Machine-learning estimates, not calculations

crystal  functional  remark  W_sep [J m-2]
cubic Cu3Au(110) on a cubic ZnSe2(100) substrate  surrogate r2SCAN+rVV10  this method failed a lab check: work of separation  1.51